Estimates from a network trained on simulations for possibly hypothetical materials (not first-principles results):

| formula | space group | system | method | remark | result |
|---|---|---|---|---|---|
| PtSi contact on N-terminated diamond(001) | - | - | ML-DFT (r2SCAN) | - | interfacial energy γ 3.13 J/m² |
| SnTi₂Ga₂ | P4/mbm | - | ML-DFT (r2SCAN) | - | elastic shear modulus 63 GPa |
| Hf₃C₂ (022̄1) surface | R3̄m | - | ML-DFT (r2SCAN) | - | surface energy σ 2.08 J/m² |
| Pd(111) coating on Si-ended W5Si3-type W₅Si₃(110) | - | - | ML-r²SCAN+rVV10 | this method failed a lab check | W_sep 4.05 J/m² |
| SrCaCr₄O₈ | P2₁/c | - | ML-r²SCAN+U | - | mh* 12.1 m₀ |
| ZrCl₂(0001) on top of SrHfO₃(101) | - | - | ML-r²SCAN+rVV10 | this method failed a lab check | W_sep 0.40 J/m² |
| PdGeTe₄ | P3̄m1 | - | ML-DFT (r2SCAN) | - | elastic shear modulus 19.5 GPa |
| Rh2GeSb | P21/m | - | ML-DFT (r2SCAN) | - | K0 160 GPa |
| As₄Se₄ | P2₁/c | - | ML-hybrid DFT (HSE06) | - | electronic contribution to the dielectric constant 7.29 |
| In0.1875Ga0.8125As/In0.375Al0.625As0.875Sb0.125 on In0.875Al0.125As(001) | - | - | ML-HSE06 + SOC | this method failed a lab check | valence band offset ΔEv (positive if lower in the second layer) 0.29 eV |
| monolayer WS2 on Cd(0001) | - | - | ML-r²SCAN+rVV10 with HSE06 band edges | this method failed a lab check | Schottky barrier height for electrons 0.32 eV |
| Mn4B3 | C2/c | B and Mn on each other's sites, charge: 0 | ML-DFT (r2SCAN) | - | swap energy ΔE_swap for two nearby atoms 4.13 eV |